Estimates for ideal, clean interfaces

compound, theory, remark, work of separation [J/m²]
TbZn(111) [Pm3̄m]/Hf₅Si₃(0001) [P6₃/mcm], ML-predicted r2SCAN+rVV10, -, 2.99
Hf-terminated orthorhombic perovskite-structured SrHfO₃(010)–Cu(111) interface, ML-predicted r2SCAN+rVV10, this method failed a lab check: a work of adhesion's change between two substrates, 1.18